These calculated values have been blurred a little, so none is exact.

For the R-3 CaSnF<sub>6</sub>(01-12)/Imma Zn<sub>2</sub>SnO<sub>4</sub>(101) [spinel (111)] heterointerface, approximate r²SCAN+rVV10 with HSE06 band edges gives the valence band offset (CaSnF<sub>6</sub> relative to Zn<sub>2</sub>SnO<sub>4</sub>) as -3.59 eV.
Note on the Al<sub>C</sub>–Ge<sub>C</sub> center in diamond (C): relative energy of the most stable configuration found at 2.95 Å separation (q = -1, closest pair set to zero) with approximate r2SCAN is -3.43 eV.
In the case of a vacancy of O next to a vacancy of O in wurtzite BeO (P63mc) (remark: v_O–v_O(+4) may not be converged), the complex binding energy (positive = bound) for V<sub>O</sub> (q = +2) + V<sub>O</sub> (q = +2) -> (V<sub>O</sub>–V<sub>O</sub>) (q = +4) from approximate HSE06 is about -2.44 eV.
We consider monolayer α-In2Se3 (octahedral In down) on TiS2, for which the approximate r²SCAN+rVV10 ideal work of separation (unrelaxed) is about 0.1 J m⁻².
According to approximate HSE06, the acceptor ionization energy (0/-) for the As<sub>B</sub>–H<sub>i</sub> center in cubic BAs equals 2.03 eV.
[approximate r²SCAN+rVV10 with HSE06 band edges] The conduction band offset (PtTeS relative to GaS) for PtTeS on GaS is -1.9 eV.
The approximate r2SCAN value of the migration barrier in all three dimensions for the Zn–vacancy pair moving on the Al sublattice in fcc Al (Fm-3m) is 0.1 eV.
The value we adopt for the approximate r²SCAN+rVV10 with HSE06 band edges hole Schottky barrier of a Fm-3m TaN(100) contact on P4/nmm SrHBr(001) (remark: this method failed a lab check: a barrier's change between two metals on one substrate) is 4.13 eV.
The table lists the approximate HSE06 complex binding energy (positive = bound) for neutral defects for the Al<sub>Y</sub>–Ca<sub>Y</sub> center in C-type Y<sub>2</sub>O<sub>3</sub> as about 0.54 eV.
Turning to the Cl<sub>O</sub>–La<sub>Zr</sub> center in monoclinic ZrO<sub>2</sub> (P2<sub>1</sub>/c), the approximate HSE06 metastable (4+/3+) defect level below the bottom of the conduction band amounts to about 4.68 eV.
For interstitial Cl at the In<sub>0.5</sub>Ga<sub>0.5</sub>P/GaAs(001) interface (sheet concentration of 1.56×10¹⁴ atoms/cm²), the E<sub>rel</sub> of an interstitial in the GaAs interior vs. the main interface site expected from approximate HSE06 is about 0.44 eV.
For a system consisting of the C<sub>As</sub>–Zn<sub>Ga</sub> center in CuAu-type InGaAs<sub>2</sub> (ordered alloy structure), the approximate HSE06 complex binding energy (positive = bound) for neutral defects is -0.01 eV.
What does approximate r²SCAN+rVV10 with HSE06 band edges give for the electron Schottky barrier of a C2 Ni<sub>5</sub>Ge<sub>3</sub>(001) contact on F-43m AlP(110) (remark: this method failed a lab check: a barrier's change between two metals on one substrate)? 1.4 eV.
Our approximate r2SCAN estimate of the solute segregation energy ΔE<sub>seg</sub> referenced to a bulk-like site in Ge for phosphorus occupying the germanium site at the interface of GaAs grown on (001)-oriented germanium (sheet concentration of 1.55×10¹⁴ atoms/cm²) is -0.15 eV.
At the approximate r²SCAN+rVV10 with HSE06 band edges level, the valence band offset (PtSSe relative to ZrNBr) for a ZrNBr/PtSSe heterobilayer (remark: this method failed a lab check: barrier for holes) is about 0.96 eV.
At the approximate r²SCAN+rVV10 with HSE06 band edges level, the conduction band offset (WSeS relative to ZrSSe) for a WSeS/ZrSSe heterobilayer is about 0.9 eV.
Approximate r2SCAN | the P–vacancy pair moving on the As sublattice in zincblende GaAs (F-43m, -1 charge state) | migration barrier in all three dimensions | about 2.06 eV
